Y3In3TiS8 in R-3m by ML-r²SCAN → Debye-averaged speed of sound 2.93 km/s
orthorhombic Mg₂Mn₃Mo₃O₁₇ in Pna2₁, at 300 K by ML-r2SCAN+U → percentage of lattice thermal conductivity from wave-like tunnelling 12.5
monoclinic Li₄AgMoPd₈ in P2/m by ML-r²SCAN → cohesive energy of the solid 3.71 eV atom⁻¹
LaRuIn4 in Cmcm by ML-r²SCAN → ρλ along the most favorable axis 13.3 ×10⁻¹⁶ Ω m²
tetragonal Mg₂MnPd₆ in P4₂/mnm by ML-r²SCAN → cohesive energy of the solid 4.01 eV atom⁻¹
tetragonal MgZn₃Te₄ in I4̄2m by ML-r²SCAN → vibrational free energy at 600 K -200 meV per atom
LaGa4Pd7RuRh6 in P4/mmm by ML-r²SCAN → maximum sphere-projected spin moment 1.08 μ_B
tetragonal DyScTa₄O₁₂ in P4₂/mnm by ML-HSE06 (remark: 4f levels left out) → predicted Eg^SOC 0.69 eV
trigonal BiTiSbO₆ in P3̄1c by ML-r²SCAN → frequency of the uppermost LO branch as q → 0 709 cm-1
EuCdPb in P63mc by ML-r²SCAN → θD 187 K
orthorhombic SrCaHgAs₂ in Cmc2₁, at 300 K by ML-r2SCAN+rVV10 → phonon frequency below which 90% of the heat is carried 115 cm-1
HgSb2 in Pna21 by ML-r²SCAN → absolute value of the hydrostatic piezoelectric charge coefficient 1.17 pC/N